# Estimates from a network trained on simulations for materials that may not exist (not simulated directly)

Calculations on monoclinic SrCu₃S₃ (P2/c) with ML-DFT (r2SCAN) yield a C12 of 44 GPa.
Calculations on tetragonal YNiMoAsP₂ (I4̄) with ML-DFT (r2SCAN) yield a C12 of 97 GPa.